Estimated by a model fitted to DFT

An As-for-O substitution adjacent to a Cu interstitial (As_O–Cuᵢ) in alpha-SnO was studied in ML-DFT-HSE06, where its pairing energy (energy cost of separating the pair) for neutral pair from neutral constituents equals 1.14 eV. Ba on Zr's site next to Se on O's site in monoclinic ZrO2 [P21/c] was studied in ML-predicted DFT-HSE06, where its pairing energy (energy cost of separating the pair) for Ba_Zr× + Se_O•• ⇌ (Ba_Zr–Se_O)•• equals 1.92 eV. Within surrogate DFT-r2SCAN, W interstitial migration in cubic Si [Fd3̄m] (diamond-cubic, neutral charge state) is found to have a migration barrier of 1.95 eV. Within surrogate DFT-HSE06, a K interstitial adjacent to a vanadium interstitial in monoclinic InGaZnO₄ [P2/m] (an ordered alloy) is found to have a pairing energy (energy cost of separating the pair) for Kᵢ• + vanadiumᵢ••• ⇌ (Kᵢ–vanadiumᵢ)•••• of -0.86 eV. A vanadium interstitial adjacent to a vanadium interstitial in 2H-AlN was studied in ML-estimated DFT-HSE06, where its pairing energy (energy cost of separating the pair) for neutral pair from neutral constituents equals 1.6 eV. An Y-for-B substitution adjacent to a Cu interstitial (Y_B–Cuᵢ) in hexagonal BN was studied in ML-estimated DFT-HSE06 (remark: shallow levels aren't counted), where its (0/−1) charge transition level above the VBM equals 4.46 eV. Within ML-estimated DFT-r2SCAN, P interstitial migration in cubic Y₂O₃ [Ia3̄] (bixbyite, 5+ charge state) is found to have a migration barrier of 2.98 eV. Within ML-DFT-HSE06, an As-for-Zr substitution adjacent to a Fe interstitial (As_Zr–Feᵢ) in monoclinic HfZrO₄ [Pc] (an ordered alloy) (remark: shallow levels aren't counted) is found to have a (+3/+2) charge transition level above the VBM of 2.52 eV. Within ML-estimated DFT-HSE06, Sr on Hf's site next to a vacancy of O in HfSiO4 [I41/amd] is found to have a pairing energy (energy cost of separating the pair) for neutral pair from neutral constituents of 6.77 eV. Within ML-estimated DFT-HSE06, a substitutional Ag dopant adjacent to a substitutional Nb dopant (Ag_Ge–Nb_Ge) in diamond-cubic Ge (remark: shallow levels aren't counted) is found to have a (0/−1) charge transition level above the VBM of 0.35 eV. Within estimated DFT-HSE06, a F-for-S substitution adjacent to a La-for-Mo substitution (F_S–La_Mo) in 2H-MoS₂ [P6₃/mmc] is found to have a pairing energy (energy cost of separating the pair) for F_S• + La_Mo′ ⇌ (F_S–La_Mo)× of 1.55 eV. Within surrogate DFT-HSE06, Cl on Sb's site next to Nb on Ga's site in zinc-blende GaSb [F-43m] is found to have a pairing energy (energy cost of separating the pair) for E_F = E_v + E_g/2 of 0.47 eV.